The numbers that follow are not calculations or measurements: all are machine-learned estimates of what the specified method would give. Some random noise has been added.

Going by surrogate r2SCAN+rVV10, the relaxed work of adhesion for Ir(001) in contact with TiO2-ended BaTiO3(001) (cubic perovskite structure) across an interface containing H at 0.56 monolayer coverage (remark: this method failed a lab check: a work of adhesion's change between two substrates) should be 0.7 J/m2.
If you need the work of adhesion (energy per area to part the interface into relaxed surfaces, leaving the impurity where the energy is lower) for a film of Ru(0001) on Al2SiO5(001) (andalusite structure) with S at 0.45 monolayer coverage at the interface (remark: this method failed a lab check: a work of adhesion's change between two substrates), surrogate r2SCAN+rVV10 gives 0.44 J/m².
For reference, the surrogate r2SCAN relaxed separation energy per unit area for Pt(001) in contact with rutile-type RuO2(101) across an interface containing 8.2e14 S atoms per square centimetre (remark: not checked against measurements) is 0.1 J/m².
The relaxed interfacial work of separation for a layer of Co(0001) on a substrate of PtCoO2(01-12) (delafossite structure) with 2.9e14 atoms/cm² of N sandwiched between them (remark: this method has passed no lab check, and failed one on pairs that react), according to surrogate r2SCAN+rVV10, is 2.0 J/m2.
Within the surrogate r2SCAN+rVV10 approximation, the work of separation (relaxed, with the impurity staying on whichever surface gives the lower energy) for Au(111) on TiSi2(010) (C49 structure) with 0.89 ML of P where the two meet (remark: this method has passed no lab check, and failed one on pairs that react) takes the value 0.9 J/m2.
The short answer is that the surrogate r2SCAN+rVV10 work of separation (relaxed, with the impurity staying on whichever surface gives the lower energy) for Sn(100) in contact with Ti-ended Ti5Si3(0001) (Mn5Si3 structure) across an interface containing 2.8 B atoms per square nanometre (remark: this method has passed no lab check, and failed one on pairs that react) is 2.14 J/m².
Next is Sn(100)/Hf-ended orthorhombic perovskite-type SrHfO3(101) with H at an areal density of 9.0 nm^-2 between film and substrate (remark: not checked against measurements), where surrogate r2SCAN puts the relaxed work of adhesion at about 0.1 J/m2.
Going by surrogate r2SCAN+rVV10, the relaxed separation work for Ba(110) deposited over 6.6 atoms/nm² of Cl on bixbyite-type Sc2O3(110) (remark: this method failed a lab check: a work of adhesion's change between two substrates) should be 1.0 J/m².
Entry for the Au(001)/MoB2(10-14) (rhombohedral MoB2 structure) stack with 2.9 P atoms per square nanometre between the layers (remark: not checked against measurements): surrogate r2SCAN relaxed work of separation = 1.5 J/m².
Estimated interfacial work of separation (both surfaces relaxed, impurity retained by the one that binds it more strongly) for Ni(111) deposited over C at a dose of 3.4e14 cm^-2 on rock salt-type ZrN(110) (remark: not checked against measurements) (surrogate r2SCAN): about 3.77 J/m².
Turning to Na(110) on Al2O3(0001) (corundum structure) with Mn at an areal density of 6.1 nm^-2 where the two meet (remark: this method failed a lab check: a work of adhesion's change between two substrates), the surrogate r2SCAN+rVV10 relaxed interfacial work of separation amounts to about 0.90 J/m².
At the surrogate r2SCAN+rVV10 level, the work of separation after relaxation for Ag(111) on rock salt-type VN(001) with a sheet density of 8.4e14 Cr atoms per cm² trapped beneath the film (remark: this method has passed no lab check, and failed one on pairs that react) is about 2.77 J/m².
